crystal, symmetry, method, "ωp,max [eV]"
La3 Ni1 Pt1, P21/m, ML-r²SCAN, 2.67